# Surrogate-model predictions

| formula | space group | case | method | barrier height for migration [eV] |
|---|---|---|---|---|
| trigonal Ti3MnB4C | P3m1 | V_B migration, path: the easiest | ML-r²SCAN on a learned potential's paths | 1.74 |
| trigonal Ca3P2S8 | P-3m1 | V_S migration, ion charge: -2, path: the easiest | ML-HSE06 on a learned potential's paths | 0.62 |
| triclinic C18H12Dy2O14 | P-1 | interstitial dysprosium (Dy_i) diffusion, ion charge: 2, path: the easiest | ML-r²SCAN on a learned potential's paths | 1.96 |
| rhombohedral CdZnS2 | R3m | interstitial sulfur (S_i) diffusion, path: the easiest | ML-HSE06 on a learned potential's paths | 0.50 |
| orthorhombic Ag2MgSiS4 | Pmn21 | interstitial silver (Ag_i) diffusion, ion charge: 1, path: the easiest | ML-r²SCAN on a learned potential's paths | 0.15 |
| Cu2SiS3 | Cc | Cu migration by the vacancy mechanism, charge: 1, path: the easiest | ML-HSE06 on a learned potential's paths | 0.63 |
| monoclinic La5Ga3B2O15 | Cm | V_La migration, ion charge: 3, path: the easiest | ML-HSE06 on a learned potential's paths | 2.30 |
| orthorhombic Nd2HfS5 | Pnma | V_S migration, ion charge: -2, path: the easiest | ML-r²SCAN+rVV10 on a learned potential's paths | 0.99 |
| tetragonal hafnium germanate (HfGeO4) | I41/a | interstitial hafnium (Hf_i) diffusion, ion charge: 4, path: the easiest | ML-r²SCAN on a learned potential's paths | 3.12 |
| monoclinic LiCdCoF6 | C2/c | interstitial fluorine (F_i) diffusion, ion charge: -1, path: the easiest | ML-r²SCAN+U on a learned potential's paths | 0.31 |
| monoclinic NaLaY2Cu2Te4S2 | Cc | interstitial copper (Cu_i) diffusion, ion charge: 1, path: the easiest | ML-HSE06 on a learned potential's paths | 0.31 |
| orthorhombic Sr4Mn3O10 | Cmce | V_Sr migration, ion charge: 2, path: the easiest | ML-r²SCAN+U on a learned potential's paths | 1.95 |
| tetragonal Ba3V2O7 | I4/mmm | v_O migration, ion charge: -2, path: the easiest | ML-r²SCAN+U on a learned potential's paths | 0.72 |
| monoclinic calcium gallate (CaGa2O4) | P21/m | V_Ca migration, ion charge: 2, path: the easiest | ML-HSE06 on a learned potential's paths | 1.16 |
| hexagonal iron (Fe) | P63/mmc | V_Fe migration, path: the easiest | ML-r²SCAN on a learned potential's paths | 0.61 |
| tetragonal La2KSe | P4/mmm | V_La migration, path: the easiest | ML-r²SCAN+rVV10 on a learned potential's paths | 0.84 |